Estimated by a model fitted to DFT

Within ML-r²SCAN+rVV10, the BeTe(110)/BaZnO$_{2}$(10$\bar{1}$0) interface is found to have a work per unit area to separate the interface into two free surfaces of 1.52 J/m^2. Within ML-r²SCAN+rVV10, the YbIn(100)/Bi$_{2}$SiO$_{5}$(100) interface (remark: this method failed a lab check: work of separation) is found to have a work per unit area to separate the interface into two free surfaces of 2.7 J/m^2. P42/mnm TaO2(110) on Pbcn W2C(111) was studied in ML-r²SCAN+rVV10, where its work per unit area to separate the interface into two free surfaces equals 2.39 J/m^2. the Ta$_{2}$AlC(0001)/V$_{3}$B$_{2}$(110) interface was studied in ML-r²SCAN+rVV10, where its work per unit area to separate the interface into two free surfaces equals 5.9 J/m^2. Within ML-r²SCAN+rVV10, I-4 Ni3P(110) on P63/mmc InGaO3(10-10) (remark: this method failed a lab check: work of separation) is found to have a work per unit area to separate the interface into two free surfaces of 1.21 J/m^2. the Ti$_{3}$AlN(100)/Li(110) interface was studied in ML-r²SCAN+rVV10, where its work per unit area to separate the interface into two free surfaces equals 1.7 J/m^2. the LaScO$_{3}$(100)/MnS(100) interface was studied in ML-r²SCAN+rVV10, where its work per unit area to separate the interface into two free surfaces equals 0.96 J/m^2. Within ML-r²SCAN+rVV10, P63/mmc Cr2AlC(10-10) on Fm-3m VH2(110) is found to have a work per unit area to separate the interface into two free surfaces of 2.67 J/m^2. the YAg(110)/TlF(001) interface was studied in ML-r²SCAN+rVV10 (remark: this method failed a lab check: work of separation), where its work per unit area to separate the interface into two free surfaces equals 1.9 J/m^2. the TiIr$_{3}$(100)/NaErS$_{2}$(10$\bar{1}$4) interface was studied in ML-r²SCAN+rVV10 (remark: this method failed a lab check: work of separation), where its work per unit area to separate the interface into two free surfaces equals 2.04 J/m^2. Within ML-r²SCAN+rVV10, the LaMg$_{2}$(110)/CrSi$_{2}$(10$\bar{1}$0) interface (remark: this method failed a lab check: work of separation) is found to have a work per unit area to separate the interface into two free surfaces of 3.1 J/m^2. Pm-3m Ni3Si(110) on Pm-3m CsAu(110) was studied in ML-r²SCAN+rVV10 (remark: this method failed a lab check: work of separation), where its work per unit area to separate the interface into two free surfaces equals 1.68 J/m^2.